According to ML-DFT (r2SCAN), orthorhombic Cu5 In1 (#65) has a Debye temperature θD of 291 K.
At the ML-r2SCAN+rVV10 level, Ba3SrCa2Co3NiIr2 (P-4m2) shows a Debye temperature θD of 161 K.
According to ML-r2SCAN+rVV10, monoclinic C3 La2 O21 Re3 Tm1 (#6) has a Debye temperature θD of 281 K.
At the ML-r2SCAN+U level, KSc4O8 (C2/m) shows a Debye temperature θD of 460 K.
According to ML-DFT (r2SCAN), Ca6Pt5Au (Immm) has a Debye temperature θD of 229 K.
According to ML-DFT (r2SCAN), monoclinic Al3 Ca2 Pt2 (#12) has a Debye temperature θD of 328 K.
According to ML-r2SCAN+rVV10, tetragonal Cr2 Pt3 Te12 Zn1 (#99) has a Debye temperature θD of 196 K.
According to ML-DFT (r2SCAN), rhombohedral Mo2 N2 V1 (#166) has a Debye temperature θD of 663 K.
According to ML-DFT (r2SCAN), tetragonal Co3 Hf2 Sc1 (#123) has a Debye temperature θD of 375 K.
At the ML-r2SCAN+rVV10 level, Sr2ZnBi5 (I4mm) shows a Debye temperature θD of 122 K.
At the ML-DFT (r2SCAN) level, trigonal Al2 Au2 Ga3 Mg6 Y1 (#164) shows a Debye temperature θD of 304 K.
According to ML-DFT (r2SCAN), hexagonal Mg12 Ni15 Pt3 Si9 V1 (#187) has a Debye temperature θD of 460 K.
At the ML-DFT (r2SCAN) level, Ba2RhO5 (Pnma) shows a Debye temperature θD of 352 K.
At the ML-r2SCAN+rVV10 level, monoclinic In4 S5 Te1 (#12) shows a Debye temperature θD of 235 K.
At the ML-DFT (r2SCAN) level, orthorhombic Ga1 N7 Sc6 Zn1 (#25) shows a Debye temperature θD of 755 K.
According to ML-DFT (r2SCAN), Sc5Rh2 (P-6m2) has a Debye temperature θD of 252 K.
At the ML-r2SCAN+U level, monoclinic La1 O6 Sr2 W1 (#12) shows a Debye temperature θD of 350 K.
At the ML-DFT (r2SCAN) level, monoclinic C2 O1 Zr3 (#15) shows a Debye temperature θD of 668 K.
At the ML-DFT (r2SCAN) level, tetragonal C1 Ru1 Sc2 Zn1 (#123) shows a Debye temperature θD of 514 K.
At the ML-r2SCAN+rVV10 level, triclinic H11 Li1 N1 O8 P10 (#2) shows a Debye temperature θD of 288 K.
According to ML-DFT (r2SCAN), tetragonal Pt5 Rh1 (#123) has a Debye temperature θD of 271 K.
At the ML-DFT (r2SCAN) level, cubic Ag4 Ca2 Ir3 Pb3 Zn5 (#216) shows a Debye temperature θD of 201 K.
At the ML-DFT (r2SCAN) level, HAg3As2O6 (P21/m) shows a Debye temperature θD of 207 K.
According to ML-DFT (r2SCAN), orthorhombic Rh3 Te2 (#72) has a Debye temperature θD of 294 K.
At the ML-r2SCAN+U+rVV10 level, trigonal Ca1 Cl6 Ti1 (#151) shows a Debye temperature θD of 217 K.
At the ML-DFT (r2SCAN) level, monoclinic Pt1 Ta1 Te3 (#11) shows a Debye temperature θD of 155 K.
According to ML-DFT (r2SCAN), tetragonal In1 Ni1 Pt6 (#123) has a Debye temperature θD of 261 K.
At the ML-DFT (r2SCAN) level, tetragonal Fe1 Pd2 Zr1 (#139) shows a Debye temperature θD of 344 K.
At the ML-r2SCAN+U level, monoclinic Cd2 O8 Ra1 V2 (#14) shows a Debye temperature θD of 271 K.
According to ML-DFT (r2SCAN), triclinic Ag1 Mg1 Zr6 (#2) has a Debye temperature θD of 275 K.
At the ML-DFT (r2SCAN) level, CaAu13 (Fm-3c) shows a Debye temperature θD of 130 K.
At the ML-DFT (r2SCAN) level, hexagonal Ga6 Y1 Zr2 (#191) shows a Debye temperature θD of 396 K.